Output of a DFT surrogate for possibly hypothetical materials:

formula & method & remark & result \\
\hline
ScRh on Si(110) & ML-r2SCAN & - & energy per unit interface area 0.31 J/m² \\
ZrRuSi on β-Ga$_{2}$O$_{3}$(100) & ML-r2SCAN with HSE06 band edges & this method failed a lab check & Φ$_{Bn}$ 0.20 eV \\